{"compound": "Ca3LaGa2CuNi", "space_group": "C2", "method": "ML-DFT (r2SCAN)", "interband part of Im ε(ω) at a photon energy of 1.5 eV": 21}